Estimated by a model fitted to DFT

{"compound": "ferroelectric orthorhombic HfO2", "system": "complex of La at a Hf site and a W_Hf substitution", "method": "ML-predicted HSE06", "remark": "shallow levels aren't counted", "ε(-5/-7) − E_V [eV]": 5.92}